compound & space group & functional & remark & result \\
\hline
Bi$_{2}$AgTe$_{3}$Cl & P2$_{1}$/m, monoclinic & ML-r2SCAN+rVV10 & without LO-TO splitting & highest-frequency Γ mode without LO–TO splitting 168 cm-1 \\
GaSb/AlP, strained to InP (001) & - & ML-HSE06 + spin-orbit coupling & this method failed a lab check & valence band discontinuity ΔE$_{v}$ (positive if higher in GaSb) 1.49 eV \\
Si$_{0.8125}$Ge$_{0.1875}$/AlP, strained to Ge (110) & - & ML-HSE06 + spin-orbit coupling & this method failed a lab check & conduction band discontinuity ΔE$_{c}$ (positive if higher in AlP) 0.07 eV \\
Sn$_{2}$Au$_{6}$Ag & C2/m, monoclinic & ML-r2SCAN & - & enthalpy of formation 0.01 eV/atom \\
amorphous ZrO$_{2}$–BaTa interface & - & ML-r2SCAN & a learned potential made the glass & work of separation W$_{sep}$ without relaxation 2.66 J/m2 \\
amorphous SiO2/HfO2 with an oxide layer of 50% Ba and 50% V & - & ML-r2SCAN & a learned potential made the glass; this method failed a lab check; the HfO2 is largely crystalline & threshold voltage shift -0.775 V \\
amorphous Sc70Fe25B5 oxide & - & ML-r2SCAN+rVV10 & a learned potential made the glass & Young's modulus (Y) 124 GPa \\
Al$_{4}$CuPtSn$_{2}$Si$_{2}$ & I4/mmm, tetragonal & ML-r2SCAN, quasi-harmonic to first order & - & α$_{V}$/3 at 300 K (r2SCAN) 11.4 ppm/K \\
amorphous Ta47Ti29Sc24 oxynitride with 31% N & - & ML-r2SCAN & a learned potential made the glass & formation energy per atom -2.32 eV/atom \\
β-In$_{0.25}$Ga$_{1.75}$O$_{3}$/β-Al$_{1.5}$Ga$_{0.5}$O$_{3}$, strained to β-Ga$_{2}$O$_{3}$ ($\bar{2}$01) & - & an ML model of a dielectric-dependent hybrid + spin-orbit coupling & this method failed a lab check & conduction band discontinuity ΔE$_{c}$ (positive if higher in β-Al$_{1.5}$Ga$_{0.5}$O$_{3}$) 1.24 eV \\
InGaP$_{2}$(001) contacted by PtPb$_{4}$ & - & ML-r2SCAN with HSE06 band edges & this method failed a lab check & n-type Schottky barrier height 1.03 eV \\
GaP(100) contacted by ScNiSi & - & ML-r2SCAN & - & specific interfacial energy 0.24 J/m2 \\
Sc2W3O12 & P-421m & ML-r2SCAN & - & average electron effective mass 1.75 mₑ \\
glassy Fe$_{0.74}$W$_{0.06}$B$_{0.2}$ & - & ML-r2SCAN & a learned potential made the glass & formation energy per atom 0.08 eV/atom \\
Al$_{2}$Co$_{2}$Mg$_{5}$ & Pbam, orthorhombic & ML-r2SCAN & - & unscreened plasma frequency 2.61 eV \\
β-Ga$_{2}$O$_{3}$($\bar{2}$01) contacted by ZrGa & - & ML-r2SCAN with HSE06 band edges & this method failed a lab check & n-type Schottky barrier height -0.19 eV \\